Output of a DFT surrogate for known or invented materials (not simulated directly)

We ran ML-r2SCAN with spin–orbit coupling on monoclinic Ge1 N3 Na1 (C2/c) and found that its spin-splitting parameter α of the valence band is 0.0000 eV Å.
When orthorhombic Ge11 Pd1 Ta2 Yb1 (Pnma) is calculated with ML-DFT-r2SCAN, the maximum Drude plasma frequency is 2.77 eV.
When triclinic Cr2 O8 Sr1 Zn1 (P-1) is calculated with ML-DFT-r2SCAN, the effective hole mass for density of states calculations is 6.5 m_0.
When NiPt2Bi6 (P-31m) is calculated with ML-r2SCAN+rVV10, the L* (CIELAB colour) is 85.8.
We ran ML-DFT-r2SCAN on orthorhombic Hf1 S1 (Pnma) and found that its cohesive energy is 6.26 eV per atom.
When monoclinic H4 Hg1 Rb2 (P2_1/m) is calculated with ML-r2SCAN with spin–orbit coupling, the valence-band spin-splitting energy is 0.00 meV.
We ran ML-r2SCAN shifted to the HSE06 gap on monoclinic Ag1 Ir1 Na1 O6 U1 (P2_1/c) and found that its predicted blueshift of the absorption onset from the bandgap is 0.070 eV.
When rhombohedral Na3 O8 Sn1 Tl3 (R-3m) is calculated with ML-DFT-r2SCAN, the elastic stiffness constant C13 is 40 GPa.